Estimated by a model fitted to DFT

BAs [F-43m], C migration by the interstitial mechanism, zinc-blende, charge -1; ML-estimated HSE06; migration enthalpy: 1.23 eV
ZnSe [F-43m], migration of interstitial niobium, zinc-blende, charge +2; surrogate r2SCAN; migration barrier: 1.31 eV
ZrO2 [P42/nmc], interstitial Ge atoms with charge +2, tetragonal; estimated r2SCAN; activation energy for migration: 1.89 eV
SiC [F-43m], Li migration by the vacancy mechanism, 3C, on Si's site, paired with a vacancy of Si, charge -2; estimated r2SCAN; migration barrier: 3.76 eV
LiTaO3 [R3c], B_i [-1], rhombohedral; ML-predicted r2SCAN; diffusion barrier: 1.26 eV
wurtzite ZnO, Ti on interstitial sites in the +4 charge state; ML-predicted HSE06; migration barrier: 1.48 eV
In2O3 [Ia-3], aluminum migration by the interstitial mechanism, bixbyite, charge +1; ML-predicted HSE06; migration barrier: 1.52 eV
CdTe, interstitial N atom in the -1 charge state, zinc-blende; surrogate r2SCAN; rate-limiting migration barrier: 0.92 eV
AlN, Lu in interstitial configuration in the +3 charge state, wurtzite; ML-predicted HSE06; migration barrier: 1.56 eV
CoSi2 [Fm-3m], Au migration by the vacancy mechanism, fluorite-type, on Si's site, paired with a vacancy of Si; surrogate r2SCAN; migration barrier: 1.77 eV
GaP, Pd interstitial carrying total charge 0, zinc-blende; surrogate HSE06; migration barrier: 0.46 eV
MgO, interstitially diffusing Cr carrying total charge +2, rock-salt; ML-HSE06; diffusion barrier: 0.95 eV
WSe2, Hf interstitial, q = +1, bulk 2H; ML-predicted r2SCAN; rate-limiting migration barrier: 1.88 eV
ZnTe, Pd interstitial with charge 0, zinc-blende; ML-estimated r2SCAN; energy barrier for diffusion (excluding formation): 0.39 eV
zinc-blende GaSb, substitutional C on the Ga sublattice diffusing with a Ga vacancy carrying total charge -2; surrogate HSE06; migration barrier: 2.39 eV
bulk 2H-WS2, interstitial Sn atom with charge +1; ML-predicted r2SCAN; migration barrier: 1.27 eV